Properties predicted by machine learning for real and hypothetical materials (not first-principles results).

With ML-r²SCAN on a learned potential's paths, we obtain for zirconium vacancy migration in Zr3Sb [Pm-3n, cubic] (path: the easiest) a migration energy of 0.63 eV. With ML-r²SCAN on a learned potential's paths, we obtain for oxygen vacancy migration in TlSbO2 [Cc, monoclinic] (ion charge: -2, path: the easiest) a migration energy of 0.48 eV. With ML-r²SCAN on a learned potential's paths, we obtain for interstitial lithium (Li_i) diffusion in RbLiW3O10 [Pnma, orthorhombic] (ion charge: 1, path: the easiest) a migration energy of 0.60 eV. Calculations on interstitial cobalt (Co_i) diffusion in Co5In2 [Ibam, orthorhombic] (path: the easiest) with ML-r²SCAN on a learned potential's paths yield a migration energy of 0.43 eV.